The (01-11) surface plane of Sn$_{2}$Sr [P-3m1, trigonal] was studied in ML-r²SCAN, where its electron work function equals 3.83 eV.